Machine-learning estimates for known or invented materials (not simulated directly).

ML-r²SCAN with HSE06's shift predicts that amorphous In0.09As0.14Te0.62Se0.15 (remark: a learned potential made the glass; this method failed a lab check) has a predicted Tauc gap of 0.7 eV.

ML-r²SCAN+rVV10 predicts that the Al3Sc(111)–Sr-terminated orthorhombic perovskite-type SrZrO3(101) interface (remark: this method failed a lab check) has a work of separation (WoS) of 1.1 J/m².

ML-r²SCAN+rVV10 gives monolayer WSSe (S side down) on NbSe2 an unrelaxed work of separation W_sep of 0.3 J/m².

ML-r²SCAN+rVV10 predicts that amorphous HfAlOxNy (Hf:Al = 89:11, O:N = 50:50) (remark: a learned potential made the glass) has an E_form of -2.6 eV/atom.

ML-r2SCAN predicts that CoNiAl2 (P4/mmm) has a B_0 of 177 GPa.

ML-r²SCAN+rVV10 with HSE06 band edges gives TaN(10-10) (P-62m)/tetragonal Sr3Ti2O7(001) (remark: this method failed a lab check) an E_c − E_F at the interface of 0.0 eV.

ML-r²SCAN+D4 predicts that the (311) surface of NiFeCr4S8 (F-43m) has a WF of 5.4 eV.

ML-r2SCAN predicts that CuZn2BS4(110) (Pmn2_1) has a valence band maximum below the vacuum level of 5.6 eV.